the junction between In<sub>0.3125</sub>Al<sub>0.6875</sub>As and In<sub>0.3125</sub>Al<sub>0.1875</sub>Ga<sub>0.5</sub>As<sub>0.5625</sub>P<sub>0.4375</sub>, pseudomorphic on InP(001) was studied in ML-HSE06 + spin-orbit coupling (remark: this method failed a lab check), where its hole barrier from In<sub>0.3125</sub>Al<sub>0.6875</sub>As into In<sub>0.3125</sub>Al<sub>0.1875</sub>Ga<sub>0.5</sub>As<sub>0.5625</sub>P<sub>0.4375</sub> equals -0.2 eV.

Within ML-HSE06 + spin-orbit coupling, the junction between CdS<sub>0.75</sub>Te<sub>0.25</sub> and In<sub>0.1875</sub>Al<sub>0.8125</sub>As<sub>0.3125</sub>Sb<sub>0.6875</sub>, pseudomorphic on GaSb(001) (remark: this method failed a lab check) is found to have a hole barrier from CdS<sub>0.75</sub>Te<sub>0.25</sub> into In<sub>0.1875</sub>Al<sub>0.8125</sub>As<sub>0.3125</sub>Sb<sub>0.6875</sub> of -0.9 eV.